Please note that all values here are machine-learned estimates of the indicated method's results, not actual calculations or measurements. Some random noise has been added.

The binding energy (drop in energy from two distant neutral defects to one neutral pair) that surrogate HSE06 assigns to Sn occupying one Al site paired with an empty Al lattice site at nearest-neighbour distance in Al2O3 (R-3c) is 7.1 eV.
Surrogate HSE06 binding energy (cost of moving the two defects far apart, all species neutral) for the Pt_Zn substitutional defect with interstitial vanadium as its nearest neighbour in wurtzite ZnO: 4.3 eV.
Surrogate HSE06 defect binding energy (pair and separate parts all uncharged, positive means bound) for a complex of Se at a site normally held by S and one O atom adsorbed on the sheet at nearest-neighbour separation in monolayer WS2: 0.0 eV.
The entry for substitutional N on the O site immediately neighbouring an empty Hf lattice site in HfO2 (P21/c) records the surrogate HSE06 defect binding energy (pair and separate parts all uncharged, positive means bound) as about 2.0 eV.
Estimated pair binding strength (energy by which the neutral pair lies below its separate neutral constituents) for the product of Ru at an interstitial site falling into a single N vacancy in cubic BN (surrogate HSE06): 8.4 eV.
According to surrogate HSE06, the pair binding strength (energy by which the neutral pair lies below its separate neutral constituents) for HfSiO4 (I41/amd) containing the Mn-on-Hf substitution and S on the O sublattice as nearest neighbours equals 2.5 eV.
Using surrogate HSE06, we find that the pair binding strength (energy by which the neutral pair lies below its separate neutral constituents) for a complex of S on the N sublattice and a single Br atom replacing N at nearest-neighbour separation in cubic BN is about 0.9 eV.
What does surrogate HSE06 give for the neutral binding energy (referenced to the two isolated neutral defects, positive if pairing is favoured) of Sb occupying one O site and the O monovacancy side by side in α-quartz SiO2? 2.5 eV.
Method: surrogate HSE06; property: binding energy (drop in energy from two distant neutral defects to one neutral pair); structure: the first-neighbour pair formed by an added Pt atom on top of the layer and P substituting for Se in monolayer WSe2; value: 2.31 eV.
In this work, the binding energy (separated minus paired, all defects neutral) for an interstitial O atom and C substituting for O in adjacent positions in the Ga2O3 lattice at the surrogate HSE06 level is 2.61 eV.
In the surrogate HSE06 description of substitutional Y on the Zn site directly beside an interstitial H atom in ZnSe (F-43m), the neutral-state binding energy is 1.79 eV.
